| Crystal | Theory | Wad (unrelaxed) [J/m^2] |
|---|---|---|
| 1L phosphorene on a TaN(110) electrode | ML-r2SCAN+rVV10 | 3.22 |
| 1L HfSe₂ on a ZrSiSe electrode | ML-r2SCAN+rVV10 | 0.26 |
| 1L InSe on a Ru(0001) electrode | ML-r2SCAN+rVV10 | 1.46 |
| 1L antimonene on a Pd(100) electrode | ML-r2SCAN+rVV10 | 2.37 |
| 1L GaS on a Mo(111) electrode | ML-r2SCAN+rVV10 | 2.59 |
| 1L phosphorene on a NbC(100) electrode | ML-r2SCAN+rVV10 | 0.92 |
| 1L PdSe₂ on a CoSi₂(110) electrode | ML-r2SCAN+rVV10 | 2.53 |
| 1L BiOI on an In(001) electrode | ML-r2SCAN+rVV10 | 0.30 |
| 1L PbI₂ on a ZrSiSe electrode | ML-r2SCAN+rVV10 | 0.21 |
| 1L MoSSe (Se side down) on a Hf(0001) electrode | ML-r2SCAN+rVV10 | 2.12 |
| 1L SnSe₂ on a Ti(101̄0) electrode | ML-r2SCAN+rVV10 | 7.43 |
| monolayer h-BN on Ga(010) | ML-r2SCAN+rVV10 | 0.22 |